Task: estimate the ML-r2SCAN result for NiIrP glass (atomic ratio Ni:Ir:P = 57:34:9) (remark: a learned potential made the glass; the modulus is about 15% above a fully relaxed glass's).
Answer: Young's modulus 141 GPa

Task: estimate the ML-r2SCAN+rVV10 result for Si–B–Al–O glass (22.7 at.% Si, 8.2 at.% B, 4.6 at.% Al and 64.5 at.% O) (remark: a learned potential made the glass).
Answer: Young's modulus 58 GPa

Task: estimate the ML-r2SCAN+rVV10 result for Pb–Ta–O glass (19.6 at.% Pb, 17.4 at.% Ta and 63 at.% O) (remark: a learned potential made the glass).
Answer: Young's modulus 45.5 GPa

Task: estimate the ML-r2SCAN+rVV10 result for HfTeSeS glass (atomic ratio Hf:Te:Se:S = 53:12:23:12) (remark: a learned potential made the glass).
Answer: Young's modulus 82 GPa

Q: What does ML-r2SCAN+rVV10 give for B–Si–O–N glass (22.8 at.% B, 17.9 at.% Si, 37.3 at.% O and 21.9 at.% N) (remark: a learned potential made the glass)?
A: The Young's modulus is 79 GPa.

Task: estimate the ML-r2SCAN result for amorphous Fe70P17B13 (remark: a learned potential made the glass; the modulus is about 15% above a fully relaxed glass's).
Answer: Young's modulus 161 GPa

Task: estimate the ML-r2SCAN+rVV10 result for Si:H glass (59 at.% Si and 41 at.% H, 1.953 g/cm3) (remark: a learned potential made the glass).
Answer: Young's modulus 63 GPa

Task: estimate the ML-r2SCAN+rVV10 result for Ta–Mg–O glass (23.2 at.% Ta, 9.5 at.% Mg and 67.4 at.% O) (remark: a learned potential made the glass).
Answer: Young's modulus 101 GPa

Q: What does ML-r2SCAN+rVV10 give for Mg–Zr–Ta–Ga–O glass (16.6 at.% Mg, 14.6 at.% Zr, 4.6 at.% Ta, 2.7 at.% Ga and 61.5 at.% O) (remark: a learned potential made the glass)?
A: The Young's modulus is 128 GPa.

Q: What does ML-r2SCAN+rVV10 give for amorphous Zn79Si11W10 oxide (remark: a learned potential made the glass)?
A: The Young's modulus is 81 GPa.

Task: estimate the ML-r2SCAN+rVV10 result for SiN:H glass (37 at.% Si, 35 at.% N and 28 at.% H, 2.274 g/cm3) (remark: a learned potential made the glass).
Answer: Young's modulus 114 GPa

Q: What does ML-r2SCAN+rVV10 give for Hf–Mg–Al–O glass (21.4 at.% Hf, 12.6 at.% Mg, 4.2 at.% Al and 61.8 at.% O) (remark: a learned potential made the glass)?
A: The Young's modulus is 145 GPa.

Q: What does ML-r2SCAN+rVV10 give for amorphous Pb34Se60Te6 (remark: a learned potential made the glass)?
A: The Young's modulus is 21.4 GPa.

Task: estimate the ML-r2SCAN+rVV10 result for SiC1.231N1.615 glass (2.087 g/cm3) (remark: a learned potential made the glass).
Answer: Young's modulus 127 GPa

Task: estimate the ML-r2SCAN+rVV10 result for Zn–Ga–Ge–O glass (22.7 at.% Zn, 16.6 at.% Ga, 4.4 at.% Ge and 56.3 at.% O) (remark: a learned potential made the glass).
Answer: Young's modulus 93 GPa

Task: estimate the ML-r2SCAN+rVV10 result for InAsSe glass (atomic ratio In:As:Se = 8:33:59) (remark: a learned potential made the glass).
Answer: Young's modulus 18.1 GPa

Q: What does ML-r2SCAN give for FeZrB glass (atomic ratio Fe:Zr:B = 79:6:15) (remark: a learned potential made the glass; the modulus is about 15% above a fully relaxed glass's)?
A: The Young's modulus is 153 GPa.

Task: estimate the ML-r2SCAN+rVV10 result for GaInGeTe glass (atomic ratio Ga:In:Ge:Te = 68:5:23:4) (remark: a learned potential made the glass).
Answer: Young's modulus 69 GPa

Task: estimate the ML-r2SCAN+rVV10 result for amorphous Si47K29B24 oxide (remark: a learned potential made the glass).
Answer: Young's modulus 32.5 GPa

Q: What does ML-r2SCAN+rVV10 give for amorphous In56Al27Ga17 oxide (remark: a learned potential made the glass)?
A: The Young's modulus is 115 GPa.

Task: estimate the ML-r2SCAN+rVV10 result for ZnGeTeSe glass (atomic ratio Zn:Ge:Te:Se = 17:44:9:30) (remark: a learned potential made the glass).
Answer: Young's modulus 44.4 GPa

Task: estimate the ML-r2SCAN+rVV10 result for amorphous Ni oxynitride with 83% N (remark: a learned potential made the glass).
Answer: Young's modulus 106 GPa

Q: What does ML-r2SCAN+rVV10 give for NbAsTeS glass (atomic ratio Nb:As:Te:S = 28:17:24:31) (remark: a learned potential made the glass)?
A: The Young's modulus is 39.6 GPa.

Task: estimate the ML-r2SCAN+rVV10 result for HfH glass (1.882 g/cm3) (remark: a learned potential made the glass).
Answer: Young's modulus 99 GPa

Q: What does ML-r2SCAN+rVV10 give for Zn–Ta–Zr–O glass (29.4 at.% Zn, 6.7 at.% Ta, 5.9 at.% Zr and 58 at.% O) (remark: a learned potential made the glass)?
A: The Young's modulus is 99 GPa.

Q: What does ML-r2SCAN+rVV10 give for Hf–Ti–Al–O glass (24.7 at.% Hf, 6.4 at.% Ti, 2.7 at.% Al and 66.2 at.% O) (remark: a learned potential made the glass)?
A: The Young's modulus is 147 GPa.

Q: What does ML-r2SCAN+rVV10 give for Si–Al–B–O glass (27.3 at.% Si, 5.5 at.% Al, 1.7 at.% B and 65.5 at.% O) (remark: a learned potential made the glass)?
A: The Young's modulus is 69 GPa.

Q: What does ML-r2SCAN give for CuTaSi glass (atomic ratio Cu:Ta:Si = 65:9:26) (remark: a learned potential made the glass; the modulus is about 15% above a fully relaxed glass's)?
A: The Young's modulus is 118 GPa.

Q: What does ML-r2SCAN+rVV10 give for Ta–Te–Li–O glass (25.2 at.% Ta, 3 at.% Te, 1.8 at.% Li and 70 at.% O) (remark: a learned potential made the glass)?
A: The Young's modulus is 86 GPa.

Task: estimate the ML-r2SCAN+rVV10 result for SbSeS glass (atomic ratio Sb:Se:S = 13:76:11) (remark: a learned potential made the glass).
Answer: Young's modulus 13.7 GPa

Q: What does ML-r2SCAN+rVV10 give for Si–Al–B–O–N glass (24.4 at.% Si, 9.2 at.% Al, 3.3 at.% B, 54.3 at.% O and 8.8 at.% N) (remark: a learned potential made the glass)?
A: The Young's modulus is 92 GPa.

Q: What does ML-r2SCAN+rVV10 give for Zr–Ti–Hf–Ta–O glass (16.9 at.% Zr, 7.9 at.% Ti, 7 at.% Hf, 1.3 at.% Ta and 66.9 at.% O) (remark: a learned potential made the glass)?
A: The Young's modulus is 136 GPa.